Rough figures, taken from calculations and perturbed at random

## HfZrO4 (Pc), empty Hf lattice site and the V_O defect side by side, an ordered alloy
approximate HSE06 results
remark: v_Hf–v_O(-6) may not be converged; v_Hf can rearrange into a lower defect
defect-pair binding energy for v_Hf(-4) + v_O(-2) → v_Hf–v_O(-6): -0.47 eV

## silicon, Au replacing a Si atom paired with Bi replacing a Si atom
approximate HSE06 results
remark: at or just beyond a band edge in HSE06
CBM-referenced depth of ε(+2/+1): 1.55 eV

## α-SnO (P4/nmm), vacant Sn site paired with a H interstitial
approximate HSE06 results
binding energy (positive if they attract) (between neutral defects): 1.88 eV

## α-Al2O3, Cu_i interstitial beside a Ga_Al substitution
approximate HSE06 results
fixed-charge binding energy for Ga_Al(0) + Cu_i(+3) → Ga_Al–Cu_i(+3): -0.09 eV

## fluorite CaF2, Na_Ca-Y_Ca complex
approximate HSE06 results
neutral complex dissociation energy: 8.04 eV

## zinc-blende InP, complex of C in place of one P atom and Si on the In site
approximate HSE06 results
equilibrium binding energy at the conduction band's bottom: 0.82 eV

## wurtzite AlN, Sc on Al's site next to interstitial N
approximate HSE06 results
energy gain upon Sc_Al(0) + N_i(+1) → Sc_Al–N_i(+1): 0.36 eV

## Si2N2O (Cmc21), O-on-N substitution and an interstitial H atom side by side
approximate HSE06 results
remark: O_N–H_i(+2) is lower with its parts further apart
energy released by the reaction O_N(+1) + H_i(+1) → O_N–H_i(+2): -1.06 eV

## antiferrodistortive SrTiO3, nearest-neighbour configuration of the Ti vacancy and a vacancy left by a missing O atom
approximate HSE06 results
remark: sensitive to the host's soft mode; the perfect host can distort, which the reference lacks; the host may rearrange around v_O–v_Ti(+2); a lower state of v_O–v_Ti(+2) may be missing; the host may rearrange around v_O–v_Ti(+1)
+2/+1 level, VBM-referenced: 1.14 eV

## HfO2 (Pca21), F substituting for O next to Ti occupying one Hf site
approximate HSE06 results
fixed-charge binding energy (q = +1): -0.14 eV

## HfSiO4 (I41/amd), complex of nitrogen in place of one oxygen atom and titanium substituting for hafnium
approximate HSE06 results
defect-pair binding energy for N_O(-1) + Ti_Hf(-2) → N_O–Ti_Hf(-3): -1.42 eV

## SiGe (F-43m), N migration by the interstitial mechanism, ordered zinc-blende, charge -1
approximate r2SCAN results
energy barrier for diffusion (excluding formation) (in all three dimensions): 1.2 eV

## ZnS (F-43m), Ta migration by the interstitial mechanism, zinc-blende, charge +4, unpaired electrons: 1
approximate HSE06 results
remark: In r2SCAN a form with the displaced host atom further from the guest, or the host further rearranged, lies up to 0.2 eV below the lowest compact form
migration barrier (in all three dimensions): 0.82 eV

## wurtzite BeO, nearest-neighbour configuration of a vacant Be site and the Li_Be substitutional defect
approximate HSE06 results
remark: Li_Be–v_Be can rearrange into a lower defect
transition level above valence band (-1/-2): 1.97 eV

## InGaZnO4 (P2/m), F_O-Hf_In pair, an ordered alloy
approximate HSE06 results
binding energy of the complex formed via F_O(+1) + Hf_In(+1) → F_O–Hf_In(+2): 0.28 eV

## rutile SnO2 (P42/mnm), Ga substituting for Sn
approximate HSE06 results
ε(0/-1) referenced to the valence band edge: 1.03 eV

## GaAs (F-43m), Ti interstitial with charge +1, zinc-blende, unpaired electrons: 3
approximate HSE06 results
migration enthalpy (in all three dimensions): 1.22 eV

## zinc-blende BAs, Be_B-V_B pair
approximate HSE06 results
ε(-1/-2) referenced to the valence band edge: 1.1 eV

## bixbyite Sc2O3, interstitially diffusing Ti with charge +4
approximate HSE06 results
remark: r2SCAN's barrier changed by -0.44 eV from the smaller supercell to the larger, so it may not be converged in the cell's size; In r2SCAN a form with the displaced host atom further from the guest, or the host further rearranged, lies up to 0.1 eV below the lowest compact form
rate-limiting migration barrier (in all three dimensions): 1.56 eV

## 3C-SiC, single C vacancy adjacent to a vacant Si site
approximate HSE06 results
+1/0 transition level relative to the CBM (downward): 1.01 eV

## germanium, Na(i)^+1
approximate r2SCAN results
migration barrier (in all three dimensions): 0.66 eV

## monoclinic ZrO2, Al on the Zr sublattice with C substituting for O as its nearest neighbour
approximate HSE06 results
remark: the host may rearrange around Al_Zr–C_O(+5); Al_Zr–C_O(+5) may not be converged
(+5/+3) level measured from the valence band maximum: 2.37 eV

## quartz-type GeO2, P_Ge-P_Ge complex
approximate HSE06 results
remark: the host may rearrange around P_Ge–P_Ge(0)
+2/0 level below the conduction band minimum: 1.45 eV

## α-quartz SiO2 (P3221), Ga occupying one Si site next to one Ga atom in place of a host Si atom
approximate HSE06 results
binding energy for Ga_Si(0) + Ga_Si(0) → Ga_Si–Ga_Si(0): 0.61 eV

## bixbyite Y2O3, N_O substitution next to substitutional silicon on the yttrium sublattice
approximate HSE06 results
remark: N_O–Si_Y(+5) has rearranged away from the named sites; N_O–Si_Y(+5) may not be converged
transition level for +5/+4 relative to the VBM: 0.21 eV

## rhombohedral LaAlO3 (R-3c), 1NN complex of the Sr-on-La substitution with the Mg_Al substitutional defect
approximate HSE06 results
remark: the host may rearrange around Mg_Al–Sr_La(+1)
+1/0 ionization level above the VBM: 0.07 eV

## In2O3 (Ia-3), Zn_In with a neighbouring V_In in charge state -4, bixbyite
approximate HSE06 results
remark: The guest and the vacancy have formal charges of one sign, so they may repel, and be kept together only by the definition
migration barrier (in all three dimensions): 2.16 eV

## ZrSiO4 (I41/amd), Sn migration by the interstitial mechanism, zircon-type, charge 0
approximate HSE06 results
diffusion barrier (along [0 0 1]): 0.16 eV

## hexagonal BN, Mg_B substitutional defect adjacent to the Mg_B substitutional defect
approximate HSE06 results
remark: Mg_B–Mg_B(+2) can rearrange into a lower defect; the host may rearrange around Mg_B–Mg_B(+2); Mg_B–Mg_B can rearrange into a lower defect
energy released by the reaction Mg_B(+1) + Mg_B(+1) → Mg_B–Mg_B(+2): 1.77 eV

## zinc-blende GaSb, Ga vacancy as a nearest neighbour of one Si atom in place of a host Sb atom
approximate HSE06 results
remark: Si_Sb–v_Ga can rearrange into a lower defect
binding energy (positive if they attract) (Si_Sb(-1) + v_Ga(-2) → Si_Sb–v_Ga(-3)): -0.23 eV

## CuAu-I ordered InGaAs2 (P-4m2), nearest-neighbor pair of Sn on the In site and substitutional Si on the Ga sublattice, an ordered alloy
approximate HSE06 results
binding energy with the Fermi level at the valence band's top: -0.16 eV

## GaN (P63mc), interstitially diffusing Li carrying total charge +1, wurtzite
approximate r2SCAN results
migration barrier (along [0 0 1]): 1.61 eV